| Formula | Functional | Remark | Formation energy E_f [eV atom⁻¹] |
|---|---|---|---|
| amorphous Al57Mo43 oxynitride with 70% N | ML-r2SCAN+rVV10 | a learned potential made the glass | -1.6 |